ML-DFT (r2SCAN) gives MoAl2Ni (No. 119) a λ at the reflectance dip of 538 nm.
ML-DFT (r2SCAN) predicts that CoRuAlGe (No. 216) has a λ at the reflectance dip of 509 nm.